Estimates for ideal, clean interfaces

Compound, Functional, Remark, Ideal work of separation (W_sep) [J m-2]
HfRu(110) covered by SrGa4(112), ML-r²SCAN+rVV10, -, 2.68
CaMg2Bi2(0001) covered by tetragonal YSi2(001), ML-r²SCAN+rVV10, this method failed a lab check: work of separation, 0.95
cubic C(100) covered by HfS2(0001), ML-r²SCAN+rVV10, -, 1.56
ScAlO3(100) covered by A15 W(110), ML-r²SCAN+rVV10, this method failed a lab check: work of separation, 2.63
BaTe(100) covered by HfSi2(010), ML-r²SCAN+rVV10, this method failed a lab check: work of separation, 1
Cu(110) covered by CuTe(001), ML-r²SCAN+rVV10, -, 1.2
C2/m TiO(20-1) on I4/m Ti4O5(101), ML-r²SCAN+rVV10, -, 2.16
ZnTiO3(10-14) covered by HfMo2(110), ML-r²SCAN+rVV10, this method failed a lab check: work of separation, 3.2